Task: estimate the ML-r²SCAN+U result for MgRe2O5 (Cmcm).
Answer: bulk modulus of elasticity 178 GPa

Task: estimate the ML-r²SCAN+rVV10 result for BiHf4Te5 (C2/m).
Answer: ratio of absorption cross-section to particle volume for a small sphere suspended in water at wavelengths of 400 to 700 nm 15.5 μm²/μm³

Q: What does ML-r²SCAN give for Sn3AlAu4La2 (P-4m2)?
A: The R at λ = 450 nm is 52.0 %.

Task: estimate the ML-r²SCAN result for Rh2CoFe4Mn (P4mm).
Answer: interband imaginary permittivity ε″ at 0.5 eV 44.6

Task: estimate the ML-r²SCAN+rVV10 result for Pd(001) on MoB(112) (α-MoB structure) (remark: this method failed a lab check).
Answer: work of adhesion (lesser of the work of separation and twice the metal surface energy) 4.23 J m-2

Task: estimate the ML-r²SCAN+rVV10 result for amorphous Sb37Ge30Te33 (remark: a learned potential made the glass).
Answer: average nearest-neighbor bond length 2.756 Å

Task: estimate the ML-r²SCAN result for Sr10Cu5Te4MoO30 (I4/m).
Answer: energy of cohesion 4.79 eV atom⁻¹

Task: estimate the ML-r²SCAN shifted to the HSE06 gap result for ZnAl2SiAs4 (I-42m).
Answer: n(589 nm) 3.38

Q: What does ML-r²SCAN give for Mo5PdSi4 (P4/m)?
A: The max. atomic moment is 0.325 Bohr magnetons.

Task: estimate the ML-r²SCAN result for CoNiMo (P-62m) (remark: probably metallic, and in good metals electrons carry most of the heat).
Answer: minimum lattice thermal conductivity 1.36 W m-1 K-1

Q: What does ML-r²SCAN give for AuIrMgSc (F-43m)?
A: The R at λ = 550 nm is 49.5 %.

Task: estimate the ML-r²SCAN+U result for TaCrPdO6 (Cm).
Answer: m_h* along c 7.6 m_0

Q: What does ML-r²SCAN+rVV10 give for the (10-2) surface of CaHCl (C2/c)?
A: The isotropic surface stress f (tensile positive) is 0.46 N/m.

Task: estimate the ML-r²SCAN result for Ni6ZnGe (P-6m2).
Answer: universal anisotropic index 0.261

Task: estimate the ML-r²SCAN result for V4Be2LaLiO15 (P21/c).
Answer: predicted volume deformation potential of the minimum direct band gap -0.23 eV

Q: What does ML-r²SCAN+U give for CoEu2HfO5 (Immm)?
A: The R at λ = 550 nm is 12.2 %.

Q: What does ML-r²SCAN give for CS (P212121)?
A: The ε_ionic is 0.378.

Q: What does ML-r²SCAN give for Al2CoPSeS3 (P-1)?
A: The Debye temperature from the mean phonon frequency is 508 K.

Task: estimate the ML-r²SCAN result for AuCu3La2As4 (P-4m2).
Answer: interband imaginary permittivity ε″ at 2 eV 21.3

Q: What does ML-r²SCAN+U give for Fe4Mg12BaO19 (I4/mmm)?
A: The saturation magnetization is 0.003 T.

Q: What does ML-r²SCAN+rVV10 give for V6Ga2S3O11 (P4/m)?
A: The mean interband ε″ (800–2500 nm) is 2.5.

Task: estimate the ML-r²SCAN result for In3La10Te3 (P-62m).
Answer: ρ·λ 45.3 ×10⁻¹⁶ Ω m²

Task: estimate the ML-r²SCAN result for Sc5FrSe8 (C2/m).
Answer: splitting of the top two valence bands 0.009 eV

Q: What does ML-r²SCAN give for Pd2AuSb4 (C2/m)?
A: The C11 is 128 GPa.